Rough figures, taken from calculations and perturbed at random

sinoite (Si2N2O), V_O-B_Si | approximate HSE06 | complex binding energy for Fermi level at the conduction band minimum (> 0 is attractive): -0.95 eV
HfO2 (hafnium oxide) (Pca21, No. 29), Ta_Hf-La_Hf | approximate HSE06 | charge-state transition level (−1/−3) referenced to the VBM: 5.01 eV
c-Si, Cl_i-Sn_Si | approximate HSE06 (remark: at or just beyond a band edge in HSE06) | charge-state transition level (0/−1) under the CBM: 0.39 eV
zinc-blende GaAs (F-43m), N on As's site next to Te on As's site | approximate HSE06 (remark: the host may rearrange around N_As–Te_As(-1); at or just beyond a band edge in HSE06) | charge-state transition level (+1/−1) referenced to the VBM: 1.42 eV
anatase TiO2 (I41/amd, No. 141), H_i-V_Ti | approximate HSE06 (remark: the host may rearrange around v_Ti–H_i(0); the host may rearrange around v_Ti(0)) | complex binding energy for neutral defects (> 0 is attractive): 2.89 eV
HfZrO4 (Pc), Sr on Hf's site next to Y on Zr's site, an ordered alloy | approximate HSE06 (remark: the host may rearrange around Sr_Hf–Y_Zr(0)) | complex binding energy for neutral defects (> 0 is attractive): 0.08 eV
cubic In2O3, Ga_In center | approximate HSE06 | charge-state transition level (+1/0) referenced to the VBM: -0.3 eV
4H-SiC (P63mc), B on Si's site | approximate HSE06 (remark: at or just beyond a band edge in HSE06) | charge-state transition level (+1/0) referenced to the VBM: -0.12 eV
α-Al2O3, Cl_O-C_Al | approximate HSE06 (remark: C_Al–Cl_O(-2) can rearrange into a lower defect; C_Al–Cl_O(-2) has rearranged away from the named sites; C_Al–Cl_O can rearrange into a lower defect; the host may rearrange around C_Al(-3)) | complex binding energy for C_Al^{-3} + Cl_O^{+1} -> (C_Al-Cl_O)^{-2} (> 0 is attractive): 2.96 eV
β-Si3N4, Au_i diffusion, -1 charge state | approximate r²SCAN | Em along [0 0 1]: 0.07 eV
C (Fd-3m), B on C's site next to interstitial C | approximate HSE06 | charge-state transition level (−1/−2) referenced to the VBM: 5.01 eV
wurtzite GaN (P63mc, No. 186), V_N-V_Ga | approximate HSE06 (remark: a lower state of v_Ga–v_N(+2) may be missing) | complex binding energy for V_Ga^{+1} + V_N^{+1} -> (V_Ga-V_N)^{+2} (> 0 is attractive): 2.8 eV
rutile GeO2 (P42/mnm), F on O's site next to a vacancy of Ge | approximate HSE06 (remark: the host may rearrange around F_O–v_Ge(0); F_O–v_Ge can rearrange into a lower defect; v_Ge(0) can rearrange into a lower defect; the host may rearrange around v_Ge(0); v_Ge can rearrange into a lower defect) | complex binding energy for neutral defects (> 0 is attractive): 3.75 eV
monoclinic Ga2O3, Li_i-Zn_Ga | approximate HSE06 | charge-state transition level (+1/0) referenced to the VBM: 0.5 eV
alpha-quartz SiO2, H_i-S_O | approximate HSE06 | complex binding energy for S_O^{0} + H_i^{+1} -> (S_O-H_i)^{+1} (> 0 is attractive): 0.46 eV
rhombohedral LaAlO3, vacancy-mediated N diffusion on the O sublattice, +1 charge state | approximate r²SCAN | migration barrier in all three dimensions: 0.9 eV